## Ag₂MnCr₂S₆ (C2/m)
ML-r2SCAN+rVV10 results
ΔHf: -0.73 eV atom⁻¹

## Ti5Si2N8 (P-3m1)
ML-DFT-PBEsol results
room-temperature resistivity: 29.7 μΩ-cm

## Sr₆SeS₅ (C2/m), Br-for-S substitution, under the most favorable growth conditions for the defect
ML-r2SCAN+rVV10 with HSE06 band edges results
remark: further charges may be stable
formation energy ΔEf with the Fermi level at the center of the bandgap: -1.32 eV

## ML GaS/Sc(0001) interface
ML-r2SCAN+rVV10 results
work of adhesion W_adh for rigid separation: 5.98 J/m2